Machine-learning estimates, not calculations

| Formula | Functional | Remark | Result |
|---|---|---|---|
| Fm-3m CaTe(100) on F-43m NbRuSb(100) | estimated r2SCAN+rVV10 | - | work of interfacial separation 1.39 J/m² |
| film of CoPt(001) (P4/mmm) on MgPd(111) (Pm-3m) | estimated r2SCAN+rVV10 | - | work of interfacial separation 3.25 J/m² |
| film of Co(110) (Fm-3m) on K(111) (Im-3m) | estimated r2SCAN+rVV10 | - | work of interfacial separation 1.09 J/m² |
| film of LuRh2(110) (Fd-3m) on Ti3AlC2(0001) (P6_3/mmc) | estimated r2SCAN+rVV10 | - | work of interfacial separation 4.58 J/m² |
| Pm-3m VIr3(100) on P42/nmc HfO2(100) | estimated r2SCAN+rVV10 | this method failed a lab check: work of separation | work of interfacial separation 2.41 J/m² |
| R-3m HgIn(01-12) on Cmcm ZrSi2(001) | estimated r2SCAN+rVV10 | - | work of interfacial separation 1.45 J/m² |
| film of Ho(10-10) (P6_3/mmc) on BaZrN2(001) (P4/nmm) | estimated r2SCAN+rVV10 | this method failed a lab check: work of separation | work of interfacial separation 1.34 J/m² |
| Cd(0001)–LaB6(111) interface | estimated r2SCAN+rVV10 | this method has passed no lab check, and failed one on pairs that react | work of separation (WoS) 0.94 J/m² |
| film of Mo5Si3(100) (I4/mcm) on Zr3GeO8(001) (I-42m) | estimated r2SCAN+rVV10 | this method failed a lab check: work of separation | work of interfacial separation 1.56 J/m² |
| film of PdHg(111) (P4/mmm) on SrZrO3(110) (Pm-3m) | estimated r2SCAN+rVV10 | this method failed a lab check: work of separation | work of interfacial separation 0.94 J/m² |
| Fd-3m LaRh2(100) on Cmcm Sr2Ta2O7(010) | estimated r2SCAN+rVV10 | this method failed a lab check: work of separation | work of interfacial separation 1.11 J/m² |
| film of Fe(110) (Im-3m) on CuGaO2(11-20) (R-3m) | estimated r2SCAN+rVV10 | this method failed a lab check: work of separation | work of interfacial separation 1.87 J/m² |
| film of PtGe(001) (Pnma) on LaMg3(100) (Fm-3m) | estimated r2SCAN+rVV10 | - | work of interfacial separation 2.69 J/m² |
| Fm-3m LaSe(100) on P63/mmc TiSe(10-10) | estimated r2SCAN+rVV10 | - | work of interfacial separation 0.94 J/m² |
| film of WP2(010) (Cmc2_1) on LuS(100) (Fm-3m) | estimated r2SCAN+rVV10 | - | work of interfacial separation 1.95 J/m² |
| Pm-3m LaPb3(111) on I41/amd Sn(101) | estimated r2SCAN+rVV10 | - | work of interfacial separation 1.1 J/m² |
| film of Tl(10-10) (P6_3/mmc) on NiAl(110) (Pm-3m) | estimated r2SCAN+rVV10 | - | work of interfacial separation 1.41 J/m² |
| film of MnSb(10-10) (P6_3/mmc) on Ta2O5(110) (C2/c) | estimated r2SCAN+rVV10 | this method failed a lab check: work of separation | work of interfacial separation 0.52 J/m² |
| film of Sb(0001) (R-3m) on Ti2AlN(0001) (P6_3/mmc) | estimated r2SCAN+rVV10 | - | work of interfacial separation 2.48 J/m² |
| film of GeO2(101) (P4_2/mnm) on ScN(100) (Fm-3m) | estimated r2SCAN+rVV10 | - | work of interfacial separation 1.25 J/m² |
| film of V6Si5(010) (Ibam) on Mg(10-11) (P6_3/mmc) | estimated r2SCAN+rVV10 | - | work of interfacial separation 2.31 J/m² |
| film of Co2MnGa(110) (Fm-3m) on Ir(110) (Fm-3m) | estimated r2SCAN+rVV10 | - | work of interfacial separation 5.33 J/m² |
| Pd(111)–LiGaO2(010) interface | estimated r2SCAN+rVV10 | this method failed a lab check: a work of adhesion's change between two substrates | work of separation (WoS) 1.41 J/m² |
| film of GaAs(100) (F-43m) on SrSnO3(101) (Pnma) | estimated r2SCAN+rVV10 | - | work of interfacial separation 1.47 J/m² |
| film of ZrB12(100) (Fm-3m) on HfMo2(110) (Fd-3m) | estimated r2SCAN+rVV10 | - | work of interfacial separation 5.46 J/m² |
| film of PrCd(100) (Pm-3m) on BaZrO3(110) (Pm-3m) | estimated r2SCAN+rVV10 | this method failed a lab check: work of separation | work of interfacial separation 1.4 J/m² |
| film of Ir3Ge7(100) (Im-3m) on MgH2(100) (P4_2/mnm) | estimated r2SCAN+rVV10 | this method failed a lab check: work of separation | work of interfacial separation 1.17 J/m² |
| film of YCo5(0001) (P6/mmm) on Ta5Ge3(110) (I4/mcm) | estimated r2SCAN+rVV10 | - | work of interfacial separation 4.58 J/m² |
| film of SrCaSi(001) (Pnma) on BaCl2(001) (Pnma) | estimated r2SCAN+rVV10 | - | work of interfacial separation 1.05 J/m² |
| film of ThNi2(10-11) (P6/mmm) on NiB(111) (Cmcm) | estimated r2SCAN+rVV10 | - | work of interfacial separation 3.63 J/m² |
| Pm-3m AuZn(100) on F-43m GaN(110) | estimated r2SCAN+rVV10 | this method failed a lab check: work of separation | work of interfacial separation 2.34 J/m² |
| Pm-3m RbGeI3(100) on F-43m InAs(100) | estimated r2SCAN+rVV10 | - | work of interfacial separation 0.79 J/m² |